Surrogate-model predictions

Fd-3m ZrW2 (110)/Pm-3m ZrIr3 (100) stack; estimated r2SCAN+rVV10; work of separation per unit area 6.2 J m⁻²
P63/mmc GaS (0001)/P43212 Y2Ge2O7 (100) stack; estimated r2SCAN+rVV10; work of separation per unit area 0.3 J m⁻²
Pm-3m MgAu (100)/P4/mmm TiAl (101) stack; estimated r2SCAN+rVV10; work of separation per unit area 2.7 J m⁻²
Fm-3m ZrO2 (110)/Cmcm InI (010) stack; estimated r2SCAN+rVV10; work of separation per unit area 0.7 J m⁻²
F-43m InP(110) on R-3m KPrS2(10-14); estimated r2SCAN+rVV10; work of separation per unit area 0.6 J m⁻²
Cmcm ZrSi2 (010)/Pnma ZrGe (010) stack; estimated r2SCAN+rVV10; work of separation per unit area 2.9 J m⁻²
P-3m1 Ce2N2Se (01-11)/I4/mcm TlInSe2 (110) stack; estimated r2SCAN+rVV10; work of separation per unit area 0.7 J m⁻²
I4/mmm In(110) on Fm-3m HfC(100); estimated r2SCAN+rVV10; work of separation per unit area 1.6 J m⁻²